Estimated by a model fitted to DFT

c-In₂O₃, H-Be pair (Hᵢ–Be_In); ML-predicted DFT-HSE06; association energy ((Be_In–Hᵢ)⁰ from Be_In¹⁻ + Hᵢ¹⁺, isolated defects minus complex): 1.11 eV
alpha-Al2O3 (R-3c), In on Al's site next to interstitial Li; estimated DFT-HSE06; association energy (Fermi level in the middle of the gap, isolated defects minus complex): 0.08 eV
monoclinic HfO2 (P21/c), N on O's site next to interstitial Ni; ML-estimated DFT-HSE06; association energy ((N_O–Niᵢ)⁶⁺ from N_O⁴⁺ + Niᵢ²⁺, isolated defects minus complex): -1.4 eV
hexagonal La₂O₃, Zr-Fe pair (ZrLa–FeLa); estimated DFT-HSE06; association energy ((Fe_La–Zr_La)²⁻ from Fe_La³⁻ + Zr_La¹⁺, isolated defects minus complex): 0.68 eV
β-Si₃N₄, Be-Be pair (Beᵢ–Beᵢ); estimated DFT-HSE06; association energy ((Beᵢ–Beᵢ)²⁺ from Beᵢ⁰ + Beᵢ²⁺, isolated defects minus complex): 1.28 eV
hafnon (HfSiO₄), Na-vacancy pair (Naᵢ–V_Hf); ML-DFT-HSE06; association energy (neutral pair from neutral constituents, isolated defects minus complex): 7.57 eV
GaN, Ga-Cr pair (Gaᵢ–Crᵢ); surrogate DFT-HSE06; association energy ((Crᵢ–Gaᵢ)²⁺ from Crᵢ¹⁺ + Gaᵢ¹⁺, isolated defects minus complex): 0.66 eV
α-quartz SiO2 (P3221), P on Si's site next to interstitial Na; ML-estimated DFT-HSE06; association energy ((P_Si–Naᵢ)²⁺ from P_Si¹⁺ + Naᵢ¹⁺, isolated defects minus complex): -1.29 eV
ZnSe, vacancy-Hf pair (VZn–HfZn); surrogate DFT-HSE06; association energy ((Hf_Zn–V_Zn)²⁺ from Hf_Zn²⁺ + V_Zn⁰, isolated defects minus complex): 0.48 eV
cuprite Cu₂O, vacancy-W pair (VCu–WCu); ML-predicted DFT-HSE06; association energy (Fermi level at the valence band maximum, isolated defects minus complex): 0.47 eV
wurtzite BeO (P63mc), vacancy of O next to interstitial K; estimated DFT-HSE06; association energy ((V_O–Kᵢ)⁰ from V_O¹⁻ + Kᵢ¹⁺, isolated defects minus complex): 2.95 eV
3C-SiC (F-43m, cubic), Cl-Sb pair (Clᵢ–Sb_Si); ML-estimated DFT-HSE06; association energy ((Sb_Si–Clᵢ)²⁺ from Sb_Si¹⁺ + Clᵢ¹⁺, isolated defects minus complex): -0.57 eV